According to ML-r2SCAN, the (321) face of LuMn2Cu4 (I4/mmm, No. 139) has a surface formation energy of 1.67 J/m2.